formula; symmetry; case; functional; remark; result
GeC; P-1; Ge on C's site, in the growth that favours it most; ML-r²SCAN with HSE06 band edges; further charges may be stable; formation energy with Fermi level in mid gap 2.4 eV
Ca2 Cu7 Hf1 Ti2 Zn2; P4/mmm; -; ML-r²SCAN; -; bulk modulus 94 GPa
amorphous Sb15Si9Se67S9; -; -; ML-HSE06; a learned potential made the glass; predicted gap without tail states 1.9 eV
Cs2Cr(SO4)2·6H2O; P21/c; -; ML-r²SCAN+U; -; shear modulus 9 GPa
Fe₅₅Mo₅B₃₂C₈ amorphous alloy; -; -; ML-r²SCAN; "a learned potential made the glass; the modulus is about 15% above a fully relaxed glass's"; Young's modulus 220 GPa
amorphous B38Al31P31 oxide; -; -; ML-r²SCAN; a learned potential made the glass; static dielectric constant 4.4
Nb4 S8 V1; P6₃/mmc; niobium–vanadium anti-site defect pair, charge: 0; ML-r²SCAN; -; energy to exchange two nearby atoms 1.3 eV
N5 Nb4 V1 (0001) surface; P6₃/mmc; -; ML-r²SCAN; -; work function 3.7 eV
amorphous 63.9ZrO₂·18.3Sc₂O₃·17.8TeO₂; -; -; ML-r²SCAN+rVV10; a learned potential made the glass; Young's modulus 116 GPa
Bi1 Ga1 Sn4 (001) surface; C2/m; -; ML-RPBE; -; adsorption energy of CO by RPBE 0.1 eV
HfO(NO3)2; Immm; N on Hf's site; ML-r²SCAN with HSE06 band edges; further charges may be stable; transition level above valence band (0/-1) 2.3 eV
Cr1 O5 S1; C2/c; -; ML-r²SCAN; -; shear modulus 58 GPa